Estimates, from a fitted model

For each compound: ML-estimated fundamental band gap [eV]; ML-estimated θ_D [K]; ML-estimated thermal conductivity [W/mK]
Hg0.8Mn0.2Te, 0.41 130 0.84
Ga4Te3, 1.1 220 1.84
Ag1.8Cu0.2MoS3O, 1.8 180 0.69
Mn0.63TeH0.37, 0.9 170 2.15
InAs0.49P0.51, 0.9 270 18.6
Cs1.98K0.02AgBiBr6, 2.1 140 0.354
Ba1.764F0.1265H2.4025I, 3.3 200 1.50
CaFMgS, 3.1 450 11.4
Hg0.9Co0.1TeBr, 1.8 120 0.409
AgGa0.4In0.6Se2, 1.5 180 0.68
CsIO2H2 (Pca2_1), 3.6 140 0.63
CaNdLaO4, 5.1 400 1.91
ZnHg3I4O2, 2.4 110 0.457
Pr6Re2W2O19, 1.6 380 1.81
Cd3Hg2O4Se, 1.5 190 1.58
AlInGaSb3, 0.9 250 4.39